Ga(010) on FeB-structured TiB(101) | ML-r2SCAN+rVV10 (remark: this method failed a lab check) | work of separation: 2.82 J/m²
Ag(111) on delafossite-structured CuAlO2(01−12) | ML-r2SCAN+rVV10 (remark: this method failed a lab check) | work of separation: 0.87 J/m²
AgMg(110) on wurtzite-structured GaN(11−20) | ML-r2SCAN+rVV10 (remark: this method failed a lab check) | work of separation: 1.57 J/m²
Au(001) on GeO2(101) (rutile type) | ML-r2SCAN+rVV10 (remark: this method failed a lab check) | work of separation: 0.93 J/m²
Mg(0001) on α-MoB-structured MoB(112) | ML-r2SCAN+rVV10 (remark: this method failed a lab check) | work of separation: 2.42 J/m²
Ag(001) on BaWO4(101) (scheelite structure) | ML-r2SCAN+rVV10 (remark: this method failed a lab check) | work of separation: 0.44 J/m²
Fe(110) on Nb-terminated 211 MAX-structured Nb2AlC(0001) | ML-r2SCAN+rVV10 (remark: this method failed a lab check) | work of separation: 5.06 J/m²
Cu3Au(111) on rhombohedral perovskite-structured LaAlO3(11−20) | ML-r2SCAN+rVV10 (remark: this method failed a lab check) | work of separation: 1.04 J/m²
Nb(110) on zircon-structured ScPO4(100) | ML-r2SCAN+rVV10 (remark: this method failed a lab check) | work of separation: 1.16 J/m²
Cu(001) on TiAl-terminated antiperovskite-structured Ti3AlN(001) | ML-r2SCAN+rVV10 (remark: this method failed a lab check) | work of separation: 3.28 J/m²
Rh(111) on rutile-structured IrO2(110) | ML-r2SCAN+rVV10 (remark: this method failed a lab check) | work of separation: 2.58 J/m²
Tl(0001) on rock salt-structured ZrC(110) | ML-r2SCAN+rVV10 (remark: this method failed a lab check) | work of separation: 2.00 J/m²